Estimates for ideal, clean interfaces

Task: estimate the ML-r²SCAN+rVV10 result for Im-3m W(110) on Pnnm CaCl2(100) (remark: this method failed a lab check: work of separation).
Answer: W_sep 0.67 J/m²

Task: estimate the ML-r²SCAN+rVV10 result for R-3m B6As(10-11) on F-43m ZnTe(110).
Answer: W_sep 1.45 J/m²

Task: estimate the ML-r²SCAN+rVV10 result for Pbca HfO2(011) on I4/mmm KAgO(101).
Answer: W_sep 1.3 J/m²

Task: estimate the ML-r²SCAN+rVV10 result for Im-3m Cr(110) on Fm-3m ScSe(100).
Answer: W_sep 1.92 J/m²

Task: estimate the ML-r²SCAN+rVV10 result for Rh(001) on top of Si-terminated CoSi(111) (FeSi type) (remark: this method has passed no lab check, and failed one on pairs that react).
Answer: W_sep 4.78 J/m²

Q: What does ML-r²SCAN+rVV10 give for Fm-3m Au(111) on P63/mmc Co(0001)?
A: The W_sep is 2.97 J/m².

Task: estimate the ML-r²SCAN+rVV10 result for Ni3Sn4(001) grown on Nb6C5(11-1).
Answer: W_sep 2.81 J/m²

Q: What does ML-r²SCAN+rVV10 give for ZrSi(001) grown on MgB2(10-10)?
A: The W_sep is 3.75 J/m².

Q: What does ML-r²SCAN+rVV10 give for BiSe2(100) grown on AlP(100)?
A: The W_sep is 1.17 J/m².

Q: What does ML-r²SCAN+rVV10 give for AlInN2(010) [wurtzite (10-10)] grown on AlP(110)?
A: The W_sep is 2.53 J/m².

Q: What does ML-r²SCAN+rVV10 give for CeO2(111) grown on Li3N(10-10)?
A: The W_sep is 0.94 J/m².

Task: estimate the ML-r²SCAN+rVV10 result for Pb(001) on top of YVO4(110) (zircon type) (remark: this method failed a lab check: a work of adhesion's change between two substrates).
Answer: W_sep 0.4 J/m²

Task: estimate the ML-r²SCAN+rVV10 result for Ag(111) on top of YSi(010) (CrB type) (remark: this method has passed no lab check, and failed one on pairs that react).
Answer: W_sep 1.82 J/m²

Q: What does ML-r²SCAN+rVV10 give for P63/mcm Hf5Si3(10-10) on Fm-3m TbAs(100)?
A: The W_sep is 2.36 J/m².

Q: What does ML-r²SCAN+rVV10 give for Pm-3m LaSn3(110) on P6/mmm MgB2(10-11)?
A: The W_sep is 1.59 J/m².

Task: estimate the ML-r²SCAN+rVV10 result for TmAu(110) grown on CuAl2(101).
Answer: W_sep 2.4 J/m²